Estimates for ideal, clean interfaces

Crystal	Functional	Remark	W_sep [J/m^2]
rhombohedral HgIn(01-12) covered by cubic Pt(110)	ML-r2SCAN+rVV10	-	3.36
cubic SrZrO3(110) covered by cubic Ag(100)	ML-r2SCAN+rVV10	this method failed a lab check: work of separation	0.86
cubic LaH2(111) covered by hexagonal MnBi(10-10)	ML-r2SCAN+rVV10	-	1.25
hexagonal AuSn(0001) covered by orthorhombic Zr2Se(100)	ML-r2SCAN+rVV10	-	2.13
cubic PtAl(110) covered by cubic ScNi2(110)	ML-r2SCAN+rVV10	-	4.37
orthorhombic MgTe2O5(010) covered by hexagonal YSi2(11-20)	ML-r2SCAN+rVV10	this method failed a lab check: work of separation	0.89
tetragonal Gd2BiO2(001) covered by W(100) [Im-3m]	ML-r2SCAN+rVV10	-	3.03
rhombohedral CsICl2(01-12) covered by rhombohedral Ni3S2(01-12)	ML-r2SCAN+rVV10	this method failed a lab check: work of separation	1.48
cubic K2S(111) covered by cubic NaI(110)	ML-r2SCAN+rVV10	-	0.3
tetragonal FePd(001) covered by tetragonal IrO2(101)	ML-r2SCAN+rVV10	-	5
tetragonal TaRu(101) covered by tetragonal FePd(101)	ML-r2SCAN+rVV10	-	4.17
hexagonal Ta3AlC2(0001) covered by hexagonal Pr(0001)	ML-r2SCAN+rVV10	-	3.26
tetragonal CuInTe2(110) covered by rhombohedral KLaS2(10-14)	ML-r2SCAN+rVV10	-	0.44
Y(0001) on a RuB2(110) (ruthenium diboride structure) substrate	ML-r2SCAN+rVV10	this method has passed no lab check, and failed one on pairs that react	3.77
tetragonal CdSnAs2(110) covered by tetragonal PbTiO3(210)	ML-r2SCAN+rVV10	-	0.87
hexagonal Dy(0001) covered by orthorhombic TiSi(001)	ML-r2SCAN+rVV10	-	3.11